Surrogate-model predictions

* TiN, N-vacancy-assisted migration of N-site Cr: estimated r2SCAN migration barrier 3.76 eV